Rough figures, taken from calculations and perturbed at random

{"formula": "quartz-type GeO2", "case": "0 state of the S_O–V_O complex", "xc": "approximate r2SCAN", "remark": "The program warned of excitonic_instability at the lowest form or on the highest hop, so an electronic state may not be the lowest; At the highest saddle the closed shell isn't the lowest electronic state", "hopping barrier for long-range diffusion (along [0 0 1]) [eV]": 3.75}
{"formula": "zinc-blende InP", "case": "Ar_i^0", "xc": "approximate r2SCAN", "hopping barrier for long-range diffusion (in all three dimensions) [eV]": 0.89}
{"formula": "SiC", "sg": "F-43m", "case": "migration of interstitial Cu, 3C, charge +1", "xc": "approximate r2SCAN", "migration barrier (in all three dimensions) [eV]": 0.73}
{"formula": "α-quartz SiO2", "case": "S on O moving with a neighbouring V_O in charge state 0", "xc": "approximate r2SCAN", "remark": "At the highest saddle the closed shell isn't the lowest electronic state", "kinetic barrier to long-range diffusion (along [0 0 1]) [eV]": 4.88}
{"formula": "silicon", "case": "vacancy-mediated N_Si (V_Si partner) with charge 0, unpaired electrons: 1", "xc": "approximate r2SCAN", "remark": "The program warned of excitonic_instability at the lowest form or on the highest hop, so an electronic state may not be the lowest", "energy barrier for diffusion (excluding formation) (in all three dimensions) [eV]": 3.19}
{"formula": "ZnSe", "sg": "F-43m", "case": "diffusing As interstitials, q = -1, zinc-blende", "xc": "approximate r2SCAN", "remark": "In r2SCAN, at the highest saddle, a mostly filled level lies 0.18 eV above the host's conduction edge, so with that method's gap the defect may not hold this charge there", "activation energy for migration (in all three dimensions) [eV]": 1}
{"formula": "Al2O3", "sg": "C2/m", "case": "interstitial chromium diffusion, θ-phase, charge +3, unpaired electrons: 3", "xc": "approximate HSE06", "remark": "r2SCAN's barrier changed by +0.47 eV from the smaller supercell to the larger, so it may not be converged in the cell's size; In r2SCAN a form with the displaced host atom further from the guest, or the host further rearranged, lies up to 0.2 eV below the lowest compact form", "migration barrier (along [0 1 0]) [eV]": 1.49}
{"formula": "C", "sg": "Fd-3m", "case": "B migration by the vacancy mechanism, diamond-cubic, on C's site, paired with a vacancy of C, charge -1, unpaired electrons: 2", "xc": "approximate r2SCAN", "long-range migration barrier (in all three dimensions) [eV]": 3.94}
{"formula": "litharge-type SnO", "case": "H(i) [+1]", "xc": "approximate HSE06", "migration barrier (within the (0 0 1) plane) [eV]": 0.86}
{"formula": "InGaZnO4", "sg": "P2/m", "case": "manganese migration by the interstitial mechanism, ordered crystalline, charge +3, unpaired electrons: 4", "xc": "approximate r2SCAN", "remark": "In r2SCAN a form with the displaced host atom further from the guest, or the host further rearranged, lies up to 0.1 eV below the lowest compact form", "migration barrier (along [0 1 0]) [eV]": 1.01}
{"formula": "Cu", "case": "Cu-site Ta with an adjacent Cu vacancy, fcc", "xc": "approximate r2SCAN", "activation energy for migration (in all three dimensions) [eV]": 0.6}
{"formula": "HfZrO4", "sg": "Pc", "case": "diffusing Ga interstitials in the +3 charge state, ordered ferroelectric", "xc": "approximate r2SCAN", "diffusion barrier (along [1 0 0]) [eV]": 2.06}
{"formula": "Co", "case": "Pd_Co with a neighbouring V_Co, hcp", "xc": "approximate r2SCAN", "long-range migration barrier (in all three dimensions) [eV]": 0.73}
{"formula": "HfO2", "sg": "Pca21", "case": "F migration by the interstitial mechanism, polar orthorhombic, charge -1", "xc": "approximate r2SCAN", "migration enthalpy (along [1 0 0]) [eV]": 0.95}